Compound & Space group & Case & Functional & Remark & Result \\
\hline
(110)-oriented Zr$_{4}$Nb$_{3}$Pt surface & P4/mmm & - & ML-r2SCAN meta-GGA & - & Cl adsorption energy (r2SCAN) -2.93 eV \\
K2SmMoO4(VO4) & Ibca & - & ML-r2SCAN meta-GGA & 4f levels left out & estimated band-gap energy 3.93 eV \\
I4/mcm TiSb2(110) on P42/mnm SnO2(110) & - & - & ML-r2SCAN+rVV10 & this method failed a lab check & work of separation 1.94 J m⁻² \\
In2TeO6 & P321 & Nd on In's site, in the growth that favours it most & ML-r2SCAN with HSE06 band edges & further charges may be stable & formation energy ΔE$_{f}$ with the Fermi level at the center of the bandgap 0.62 eV \\
tungsten disilicide (110)/1L-MoS$_{2}$ junction & - & - & ML-r2SCAN+rVV10 with HSE06 band edges & this method failed a lab check & electron barrier height 0.50 eV \\
Cs$_{2}$Li$_{2}$SiRuSe$_{6}$ & P$\bar{1}$ & - & ML-r2SCAN meta-GGA & - & clamped-ion permittivity ε$_{∞}$ computed with the r2SCAN functional 5.27 \\
amorphous Sb46Ta42Y12 oxide & - & - & ML-r2SCAN meta-GGA & a learned potential made the glass & estimated bandgap energy with band tails included 3.26 eV \\
In$_{0.3125}$Al$_{0.4375}$Ga$_{0.25}$N/Al$_{0.3125}$Ga$_{0.6875}$N interface on a (10$\bar{1}$0) GaN substrate & - & - & ML-HSE06 with spin–orbit coupling & this method failed a lab check & valence-band edge of In$_{0.3125}$Al$_{0.4375}$Ga$_{0.25}$N above that of Al$_{0.3125}$Ga$_{0.6875}$N 0.21 eV \\
In$_{2}$SiGeO$_{7}$ & P2$_{1}$2$_{1}$2$_{1}$ & - & ML-r2SCAN meta-GGA & - & bulk elastic modulus 155 GPa \\
(101)-oriented Sb$_{2}$N$_{3}$F surface & P$\bar{1}$ & - & ML-r2SCAN meta-GGA & - & surface energy 0.17 J m⁻² \\
In$_{0.3125}$Ga$_{0.6875}$As$_{0.375}$Sb$_{0.625}$/aluminum antimonide interface on a (110) GaSb substrate & - & - & ML-HSE06 with spin–orbit coupling & this method failed a lab check & valence-band edge of In$_{0.3125}$Ga$_{0.6875}$As$_{0.375}$Sb$_{0.625}$ above that of AlSb 0.26 eV \\
LiMg$_{3}$AlGe$_{2}$TeSe$_{8}$ & Pc & - & ML-G0W0 with spin-orbit coupling & - & estimated band-gap energy 3.24 eV \\
a-Zn–Ga–Sn–O (23.6 at.% Zn, 10.3 at.% Ga, 9 at.% Sn and 57.1 at.% O) & - & - & ML-r2SCAN+rVV10 & a learned potential made the glass & E$_{form}$ -1.72 eV/atom \\
(001)-oriented NpI$_{3}$ surface & Pmmn & - & an ML model of the study of adsorption in HSE06 (starting from r2SCAN+rVV10's structures) & - & ΔE$_{ads}$(CO) at the HSE06 level -0.15 eV \\
LiB$_{3}$O$_{4}$(OH)$_{2}$ & R3m & - & ML-r2SCAN meta-GGA & - & total (electronic + ionic) dielectric constant 6.30 \\
Rb$_{16}$Hg$_{7}$PdF$_{32}$ & P4/mmm & - & ML-r2SCAN meta-GGA & - & total (electronic + ionic) dielectric constant 9.0 \\